Surrogate-model predictions

orthorhombic Y3Ge5 (011) deposited on tetragonal SrTiN2 (001) was studied in ML-estimated r2SCAN+rVV10 (remark: this method failed a lab check: work of separation), where its work of separation equals 1.15 J/m².

cubic SrO (100) deposited on hexagonal Na3As (0001) was studied in ML-estimated r2SCAN+rVV10, where its work of separation equals 0.46 J/m².

Within ML-estimated r2SCAN+rVV10, hexagonal Ta2GaC (0001) deposited on orthorhombic CaH2 (001) (remark: this method failed a lab check: work of separation) is found to have a work of separation of 1.68 J/m².

Within ML-estimated r2SCAN+rVV10, cubic NaI (110) deposited on rhombohedral RbNdSe2 (10-14) is found to have a work of separation of 0.38 J/m².

Within ML-estimated r2SCAN+rVV10, P42/nmc HfO2(100) on Fd-3m Gd2Sn2O7(110) is found to have a work of separation of 1.96 J/m².

Immm LiC(101) on R-3m KTbS2(10-11) was studied in ML-estimated r2SCAN+rVV10, where its work of separation equals 0.42 J/m².

trigonal Ta2C (10-10) deposited on tetragonal Ga2Te5 (121) was studied in ML-estimated r2SCAN+rVV10 (remark: this method failed a lab check: work of separation), where its work of separation equals 3.34 J/m².

cubic GaP (111)A deposited on trigonal CaMg2Sb2 (0001) was studied in ML-estimated r2SCAN+rVV10, where its work of separation equals 1.08 J/m².

Within ML-estimated r2SCAN+rVV10, cubic LaPt2 (111) deposited on rhombohedral Bi2Te2Se (0001) (remark: this method failed a lab check: work of separation) is found to have a work of separation of 1.42 J/m².

Within ML-estimated r2SCAN+rVV10, Pnnm PtGe2(101) on F-43m AgI(110) (remark: this method failed a lab check: work of separation) is found to have a work of separation of 0.67 J/m².

hexagonal NbB2 (0001) deposited on hexagonal Ti5Si3 (10-10) was studied in ML-estimated r2SCAN+rVV10, where its work of separation equals 5.23 J/m².

hexagonal Co (0001) deposited on tetragonal Ta2Se (001) was studied in ML-estimated r2SCAN+rVV10, where its work of separation equals 1.2 J/m².

Within ML-estimated r2SCAN+rVV10, P-3m1 Zr5Te6(10-10) on Fm-3m Li2S(111) (remark: this method failed a lab check: work of separation) is found to have a work of separation of 0.26 J/m².

cubic RbAu (110) deposited on cubic CdS (110) was studied in ML-estimated r2SCAN+rVV10, where its work of separation equals 0.67 J/m².

Within ML-estimated r2SCAN+rVV10, cubic NdCd (100) deposited on cubic Cs (100) is found to have a work of separation of 0.67 J/m².

Within ML-estimated r2SCAN+rVV10, monoclinic NbAs2 (001) deposited on trigonal Ti2O (0001) is found to have a work of separation of 4.02 J/m².

tetragonal FePt (001) deposited on orthorhombic Pd3Te2 (021) was studied in ML-estimated r2SCAN+rVV10, where its work of separation equals 3.43 J/m².

Within ML-estimated r2SCAN+rVV10, cubic YPt3 (100) deposited on hexagonal SrP (10-10) (remark: this method failed a lab check: work of separation) is found to have a work of separation of 2.76 J/m².

orthorhombic Ag3Sn (100) deposited on cubic YAg (100) was studied in ML-estimated r2SCAN+rVV10, where its work of separation equals 2.38 J/m².

Within ML-estimated r2SCAN+rVV10, orthorhombic LaLuO3 (001) deposited on tetragonal CuGaTe2 (110) is found to have a work of separation of 1.19 J/m².

Within ML-estimated r2SCAN+rVV10, trigonal Co2AlSi2 (0001) deposited on cubic Ge (111) (remark: this method failed a lab check: work of separation) is found to have a work of separation of 2.23 J/m².

cubic Ni (110) deposited on orthorhombic NiSi (111) was studied in ML-estimated r2SCAN+rVV10, where its work of separation equals 4.72 J/m².

Within ML-estimated r2SCAN+rVV10, rhombohedral Mo3Te4 (10-11) deposited on cubic ThN (100) is found to have a work of separation of 1.69 J/m².

Within ML-estimated r2SCAN+rVV10, Pm-3m Fe4N(100) on R-3m Bi2Te3(0001) (remark: this method failed a lab check: work of separation) is found to have a work of separation of 2.07 J/m².